{"compound": "Ac2GaAl4Ge", "space_group": "Cmmm", "method": "ML-PBEsol", "predicted electronic band gap [eV]": 0.00}